compound  symmetry  theory  result
NaW2SbO8  P1  ML-DFT-r2SCAN  effective hole mass 4 m₀
Bi$_2$GaCs$_3$  Ibam, #72  ML-r2SCAN+rVV10  effective hole mass 1.1 m₀
InTl$_2$K$_3$O$_6$  C2/m, #12  ML-DFT-r2SCAN  effective hole mass 4 m₀
AmMoO$_5$H  P2$_1$/c, #14  ML-DFT-r2SCAN  effective hole mass 17 m₀
CuSiF$_6$·4H$_2$O  P2$_1$/c, #14  ML-r2SCAN+rVV10  effective hole mass 24 m₀
ZnSr$_2$Ge$_2$O$_7$  P$\bar{4}$2$_1$m, #113  ML-DFT-r2SCAN  effective hole mass 4 m₀
C$_{10}$H$_8$N$_6$  P2$_1$, #4  ML-r2SCAN+rVV10  effective hole mass 7 m₀
BiMg$_2$I  R$\bar{3}$m, #166  ML-HSE06 with spin-orbit coupling where it matters, averaged at 300 K, over all directions  ⟨m$_h$*⟩ (HSE06) 0.5 m₀
HfLi$_4$Se$_4$  I$\bar{4}$2m, #121  ML-r2SCAN+rVV10  effective hole mass 1.8 m₀
GaIn$_3$AlK$_3$Se$_8$  P3m1, #156  ML-HSE06 with spin-orbit coupling where it matters, averaged at 300 K, over all directions  ⟨m$_h$*⟩ (HSE06) 1.0 m₀
C$_6$H$_7$IO$_4$  P2$_1$, #4  ML-r2SCAN+rVV10  effective hole mass 6 m₀
CuRbCsBr$_4$  P2$_1$/m, #11  ML-r2SCAN+rVV10  effective hole mass 1.4 m₀
Nb$_3$Gd$_2$K$_6$PO$_{16}$  I4mm, #107  ML-DFT-r2SCAN  effective hole mass 2.3 m₀
Sn$_2$Ag$_2$HfCa$_2$Se$_7$  P$\bar{1}$, #2  ML-DFT-r2SCAN  effective hole mass 0.4 m₀
AgRb$_3$O$_2$  Ibam, #72  ML-DFT-r2SCAN  effective hole mass 2.7 m₀
Li$_2$LaCa$_2$AsO$_7$  Ima2, #46  ML-DFT-r2SCAN  effective hole mass 2.3 m₀
Ni$_2$TiNa$_3$P$_9$NO$_{27}$  P1, #1  ML-r2SCAN+U  effective hole mass 21 m₀
ordered Al$_{0.25}$Ga$_{0.75}$N  I$\bar{4}$, #82  ML-DFT-r2SCAN  effective hole mass 1.2 m₀
Na32Mn7TaO32  P1  ML-r2SCAN+U  effective hole mass 28 m₀
AlGeTe  P3m1, #156  ML-r2SCAN+rVV10  effective hole mass 0.4 m₀
CsYP₂Se₅Te₂  C2, #5  ML-r2SCAN+rVV10  effective hole mass 1.1 m₀
Sn$_3$ZrHf$_2$Ca$_4$Sr$_2$N$_{12}$  P4mm, #99  ML-DFT-r2SCAN  effective hole mass 0.9 m₀
Cs2SnIBr5  C2221  ML-r2SCAN+rVV10  effective hole mass 1.6 m₀
SnGe$_3$Mo$_2$P$_4$O$_{24}$  C2/c, #15  ML-DFT-r2SCAN  effective hole mass 13 m₀